Estimates for ideal, clean interfaces

With estimated r2SCAN+rVV10, we obtain for an orthorhombic CaAg (111)/orthorhombic KAuO2 (001) stack (remark: this method failed a lab check: work of separation) a work of separation of 0.23 J/m². With estimated r2SCAN+rVV10, we obtain for NbN (110) (rock salt structure) covered by Sb (0001) (remark: this method has passed no lab check, and failed one on pairs that react) a work of separation of 1.35 J/m². Calculations on a fcc Au (110)/FeB-type ZrGe (110) stack with estimated r2SCAN+rVV10 yield a work of separation of 2.43 J/m². Calculations on a hexagonal Hf (0001)/monoclinic TaTe2 (20-1) stack with estimated r2SCAN+rVV10 yield a work of separation of 1.9 J/m².